According to ML-r²SCAN+U, Cs5ZrTiTl2AgF21 [P1] has a magnetic moment of 0.042 Bohr magnetons per atom.
According to ML-r²SCAN+rVV10, amorphous Zr92Ba8 oxide (remark: a learned potential made the glass) has a mean number of nearest neighbours around a cation of 6.62.
According to ML-r2SCAN, Li2MgSnSe4 [I-42m] (300 K) has a lattice thermal conductivity of 6.7 W/(m K).
At the ML-r2SCAN level, ordered Ba0.25Sr0.75Mg2 [R3m] shows an interband ε_2 at 0.5 eV of 101.